Machine-learning estimates, not calculations

Crystal & Functional & Remark & Work of separation [J/m²] \\
\hline
interface between Sc (0001) and SrHfO3 (001) & ML-estimated r2SCAN+rVV10 & this method failed a lab check: a work of adhesion's change between two substrates & 2.17 \\
CoSn2 (110) grown on NaCl (100) & ML-estimated r2SCAN+rVV10 & this method failed a lab check: work of separation & 0.24 \\
CaZrO3 (001) grown on BAs (110) & ML-estimated r2SCAN+rVV10 & - & 1.45 \\
P63/mmc Nb2AlC(0001) on Pm-3n Nb3Ge(111) & ML-estimated r2SCAN+rVV10 & - & 4 \\
P-3m1 BaMg2Sb2(0001) on R-3m RbTbSe2(10-11) & ML-estimated r2SCAN+rVV10 & - & 0.44 \\
FeP2 (010) grown on SbI3 (0001) & ML-estimated r2SCAN+rVV10 & - & 0.27 \\
Mo3B2 (100) grown on IrO2 (100) & ML-estimated r2SCAN+rVV10 & - & 4.18 \\
P4/mmm TiAl(101) on I4/m Ti5Se4(110) & ML-estimated r2SCAN+rVV10 & - & 1.73 \\
PdGa (110) grown on AlP (110) & ML-estimated r2SCAN+rVV10 & this method failed a lab check: work of separation & 1.58 \\
Pm-3m TmMg(110) on Pnma HfSi(110) & ML-estimated r2SCAN+rVV10 & - & 2.65 \\
ScNi2 (100) grown on CaZn2As2 (0001) & ML-estimated r2SCAN+rVV10 & this method failed a lab check: work of separation & 2.4 \\
Mo5Si3 (110) grown on Ni3Ge (110) & ML-estimated r2SCAN+rVV10 & - & 5.08 \\
interface between Ru (0001) and ReB2 (10−10) & ML-estimated r2SCAN+rVV10 & this method has passed no lab check, and failed one on pairs that react & 5.26 \\
WB (001) grown on CuAu (101) & ML-estimated r2SCAN+rVV10 & - & 3.18 \\
Pnma Ir2Si(001) on Pnma Ba3GeO(010) & ML-estimated r2SCAN+rVV10 & this method failed a lab check: work of separation & 1.69 \\
BeSe (111)A grown on K3Bi (10-10) & ML-estimated r2SCAN+rVV10 & - & 0.6 \\
Fm-3m InTe(111) on P6322 Ni3N(0001) & ML-estimated r2SCAN+rVV10 & - & 2.15 \\
Ti2Se (110) grown on Pt2Ge3 (100) & ML-estimated r2SCAN+rVV10 & - & 3.47 \\
Ca(001) on TiSi2(010) (C54 structure) & ML-estimated r2SCAN+rVV10 & this method has passed no lab check, and failed one on pairs that react & 2.03 \\
P63/mmc Hf(0001) on P63/mmc Ru(10-11) & ML-estimated r2SCAN+rVV10 & - & 5.67 \\
Fm-3m PtSn2(111) on Pm-3m SrTl(110) & ML-estimated r2SCAN+rVV10 & - & 1.47 \\
NdMg2 (110) grown on Ti5Si3 (10-10) & ML-estimated r2SCAN+rVV10 & - & 2.65 \\
LuS (100) grown on ZrGe2 (021) & ML-estimated r2SCAN+rVV10 & - & 1.5 \\
F-43m ZnSe(111)B on P-3m1 Pr2O2S(0001) & ML-estimated r2SCAN+rVV10 & - & 0.91 \\